Estimated by a model fitted to DFT

[ML-estimated HSE06] c-Si, Ag_Si substitution next to an O_i interstitial (remark: shallow levels aren't counted): +1/0 ionization level above the VBM = 0.3 eV